Approximate values: calculated results with some random noise added.

Method: approximate HSE06 hybrid DFT; property: transition level below conduction band (-2/-4); structure: a lanthanum-site vacancy neighboring interstitial hydrogen in rhombohedral perovskite LaAlO₃ (remark: v_La–H_i(-4) is lower with its parts further apart; at or just beyond a band edge in HSE06); value: about -0.6 eV.
Question: For molybdenum-site rhenium neighboring a molybdenum-site vacancy in 2H-MoS₂ (P6₃/mmc) (remark: the donor level of Re_Mo is probably too deep), what is the binding energy (positive if they attract) (Re_Mo(+1) + v_Mo(-2) → Re_Mo–v_Mo(-1)) in approximate r2SCAN meta-GGA? Answer: about 1.13 eV.
This section concerns a hexagonal TaGe₂(0001) contact on rhombohedral Ca₂PI(0001) (remark: this method failed a lab check: a barrier's change between two metals on one substrate), whose electron barrier in approximate r²SCAN+rVV10 with HSE06 band edges is 1.09 eV.
The table lists the approximate r2SCAN meta-GGA free energy of segregation to grain boundaries for the Au host with Se solute at T = 850 K as about -0.50 eV.
Note that the approximate r2SCAN meta-GGA lowest energy found relative to the nearest pair (charge -1, 4.65 Å apart) for silicon-site aluminum neighboring antisite silicon on the hafnium sublattice in tetragonal HfSiO₄ (I4₁/amd) (remark: Al_Si–Si_Hf can rearrange into a lower defect) is about 0.56 eV.
Entry for silicon-site aluminum neighboring silicon-site zirconium in quartz (SiO₂) (P3₂21): approximate PBE0 binding energy (positive if they attract) (Al_Si(0) + Zr_Si(0) → Al_Si–Zr_Si(0)) = 0.23 eV.
Our approximate r2SCAN meta-GGA estimate of the activation energy of diffusion for vacancy-mediated copper diffusion on the niobium sublattice in Nb is about 3.39 eV.
For reference, the approximate HSE06 hybrid DFT transition level below conduction band (-3/-4) for gallium-site cadmium neighboring a gallium-site vacancy in GaP (remark: Cd_Ga–v_Ga can rearrange into a lower defect) is 0.58 eV.
The approximate r2SCAN meta-GGA result for the segregation energy (from the interior of In0.5Ga0.5As) of C in place of As or P at the interface of In0.5Ga0.5As on InP(001) (0.72×10¹⁴ per cm²) is 0.0 eV.
For Br_i at the Si₀.₇₅Ge₀.₂₅/Si(001) heterointerface (sheet concentration of 0.84×10¹⁴ atoms/cm²) (remark: the alloy is an ordered stand-in), the segregation energy (from the interior of Si) expected from approximate r2SCAN meta-GGA is -0.1 eV.
Modelling Ga on Si's site next to a vacancy of Si in 4H-SiC (P63mc) (remark: Ga_Si–v_Si(-4) may not be converged; Ga_Si–v_Si can rearrange into a lower defect) with approximate r2SCAN meta-GGA, one finds that the transition level above valence band (-3/-4) is about 2.80 eV.
For In_Si in the film at the a-Ti₀.₅₀Si₀.₅₀/Si interface (wide sample 10, site 10, coordination: 4 Ti, 3 Si), we find the approximate r²SCAN (Ansatz, unrelaxed) segregation energy from the bulk to be about -1.5 eV.
According to approximate r2SCAN meta-GGA, the segregation energy per defect for a Σ19(116) grain boundary in W with substitutional S at the loose site equals -2.64 eV.
Result for Ag on Cd's site next to P on Te's site in zinc-blende CdTe (F-43m) (remark: the host may rearrange around Ag_Cd–P_Te(0)), approximate HSE06 hybrid DFT level, transition level below conduction band (0/-1): 0.7 eV.
The approximate r2SCAN meta-GGA prediction for the segregation energy (from the interior of InP) of Sb incorporated on As or P sites at the In₀.₅Ga₀.₅As/InP(001) heterojunction interface (sheet concentration of 0.72×10¹⁴ atoms/cm²) is 0.0 eV.
Estimated binding energy (positive if they attract) (between neutral defects) for zirconium-site silicon neighboring interstitial hydrogen in monoclinic ZrO₂ (approximate HSE06 hybrid DFT): about 1.0 eV.
